Surrogate-model predictions

ML-predicted HSE run on rutile GeO2 in P42/mnm, C on Ge's site next to Sb on Ge's site finished: binding energy (Fermi energy at the valence band edge, isolated defects minus complex) = 0.13 eV
ML-predicted HSE run on bixbyite In2O3 in Ia-3, Zn on In's site next to a vacancy of O (remark: shallow levels aren't counted) finished: trap level Et − Ev (+2/+1) = 0.22 eV
ML-estimated HSE run on zinc blende BN, complex formed by indium incorporated on the boron sublattice and calcium incorporated on the boron sublattice (remark: shallow levels aren't counted) finished: trap level Et − Ev (0/−1) = 1.69 eV
ML-predicted HSE run on ZnGaInO4 in P2/m, complex formed by selenium incorporated on the oxygen sublattice and nitrogen incorporated on the oxygen sublattice, ordered arrangement of the alloy atoms finished: binding energy (Fermi energy at mid-gap, isolated defects minus complex) = 0.2 eV
ML-HSE run on low quartz (SiO2), complex formed by nitrogen at an interstitial site and hafnium incorporated on the silicon sublattice finished: binding energy (Hf(Si)⁰ + N(i)⁰ -> (Hf(Si)-N(i))⁰, isolated defects minus complex) = 0.42 eV
ML-HSE run on 2H-AlN, complex formed by chromium at an interstitial site and lithium incorporated on the aluminum sublattice finished: binding energy (Li(Al)⁻² + Cr(i)⁺¹ -> (Li(Al)-Cr(i))⁻¹, isolated defects minus complex) = 2.05 eV
estimated HSE run on cubic CeO2, complex formed by nitrogen at an interstitial site and titanium incorporated on the cerium sublattice finished: binding energy (Ti(Ce)⁰ + N(i)⁺⁵ -> (Ti(Ce)-N(i))⁺⁵, isolated defects minus complex) = 1.56 eV
ML-estimated HSE run on wurtzite ZnO, complex formed by nickel at an interstitial site and an oxygen-site vacancy (remark: shallow levels aren't counted) finished: trap depth Ec − Et (+4/+3) = 2.43 eV
estimated HSE run on β-Si3N4, complex formed by magnesium incorporated on the silicon sublattice and lithium incorporated on the silicon sublattice (remark: shallow levels aren't counted) finished: trap level Et − Ev (−2/−3) = 2.35 eV
ML-r²SCAN run on SnO2 in P42/mnm, S migration by the interstitial mechanism, rutile, charge +4 finished: migration barrier = 1.66 eV
ML-r²SCAN run on rock salt MgO in Fm-3m, Pt(i) diffusion, doubly positive finished: migration barrier = 1.03 eV
estimated HSE run on C in Fd-3m, complex formed by silicon on a lattice site and boron on a lattice site (remark: shallow levels aren't counted) finished: trap level Et − Ev (0/−1) = 1.66 eV
ML-predicted r²SCAN run on diamond-cubic Ge in Fd-3m, Mn(i) diffusion, singly positive finished: migration barrier = 0.38 eV
surrogate HSE run on HfSiO4 in I41/amd, complex formed by antimony incorporated on the silicon sublattice and phosphorus incorporated on the silicon sublattice finished: binding energy (P(Si)⁻³ + Sb(Si)⁻¹ -> (P(Si)-Sb(Si))⁻⁴, isolated defects minus complex) = 0.03 eV
ML-predicted HSE run on tetragonal ZrO2 in P42/nmc, Mg(i) diffusion, doubly positive finished: migration barrier = 2.11 eV
ML-predicted HSE run on CaF2 in Fm-3m, Y on Ca's site next to interstitial Cr finished: binding energy (Y(Ca)⁺¹ + Cr(i)⁺¹ -> (Y(Ca)-Cr(i))⁺², isolated defects minus complex) = -0.39 eV
ML-estimated HSE run on zinc-blende CdTe in F-43m, I on Te's site next to interstitial Na (remark: shallow levels aren't counted) finished: trap level Et − Ev (+2/0) = 1.42 eV
estimated r²SCAN run on diamond-cubic Si in Fd-3m, diffusion of silicon-site calcium via silicon vacancies, singly negative finished: migration barrier = 2.54 eV
ML-predicted HSE run on cubic GaSb, complex formed by nickel incorporated on the gallium sublattice and sodium incorporated on the gallium sublattice finished: binding energy (Na(Ga)⁰ + Ni(Ga)⁻¹ -> (Na(Ga)-Ni(Ga))⁻¹, isolated defects minus complex) = 0.19 eV
ML-HSE run on ZB InP, complex formed by germanium incorporated on the indium sublattice and gallium incorporated on the indium sublattice finished: binding energy (neutral pair from neutral constituents, isolated defects minus complex) = -0.03 eV
estimated r²SCAN run on rock salt TaC in Fm-3m, diffusion of carbon-site zinc via carbon vacancies finished: migration barrier = 4.05 eV
ML-HSE run on 2H-WS2 in P63/mmc, complex formed by silicon incorporated on the tungsten sublattice and selenium incorporated on the sulfur sublattice finished: binding energy (Se(S)⁰ + Si(W)⁻¹ -> (Se(S)-Si(W))⁻¹, isolated defects minus complex) = -0.02 eV
ML-estimated HSE run on sinoite (Si2N2O), complex formed by chlorine at an interstitial site and tungsten incorporated on the silicon sublattice (remark: shallow levels aren't counted) finished: trap level Et − Ev (−1/−2) = 6.09 eV
surrogate HSE run on 2H-WSe2 in P63/mmc, complex formed by lithium at an interstitial site and fluorine incorporated on the selenium sublattice finished: binding energy (Fermi energy at the valence band edge, isolated defects minus complex) = -0.32 eV
estimated HSE run on monoclinic HfO2, complex formed by yttrium incorporated on the hafnium sublattice and tellurium incorporated on the oxygen sublattice finished: binding energy (Te(O)⁺⁶ + Y(Hf)⁻¹ -> (Te(O)-Y(Hf))⁺⁵, isolated defects minus complex) = 1.71 eV
surrogate HSE run on rutile (TiO2), complex formed by hydrogen at an interstitial site and silver incorporated on the titanium sublattice finished: binding energy (Ag(Ti)⁻³ + H(i)⁺¹ -> (Ag(Ti)-H(i))⁻², isolated defects minus complex) = 0.34 eV
ML-HSE run on 4H-SiC in P63mc, Ni on C's site next to S on Si's site (remark: shallow levels aren't counted) finished: trap level Et − Ev (+2/+1) = 1 eV
ML-predicted r²SCAN run on zinc blende ZnTe in F-43m, Al(i) diffusion, singly positive finished: migration barrier = 0.86 eV
ML-HSE run on θ-Al2O3 in C2/m, Na on Al's site next to interstitial H finished: binding energy (Na(Al)⁰ + H(i)⁺¹ -> (Na(Al)-H(i))⁺¹, isolated defects minus complex) = 0.87 eV
ML-estimated HSE run on wurtzite BeO, complex formed by tellurium incorporated on the oxygen sublattice and fluorine incorporated on the oxygen sublattice (remark: shallow levels aren't counted) finished: trap depth Ec − Et (+3/+2) = 8.58 eV
surrogate HSE run on hexagonal La2O3 in P-3m1, S on O's site next to interstitial Fe finished: binding energy (S(O)⁰ + Fe(i)⁰ -> (S(O)-Fe(i))⁰, isolated defects minus complex) = 0.45 eV
surrogate HSE run on cubic BAs in F-43m, Na on B's site next to Si on As's site finished: binding energy (Na(B)⁰ + Si(As)⁻¹ -> (Na(B)-Si(As))⁻¹, isolated defects minus complex) = 0.48 eV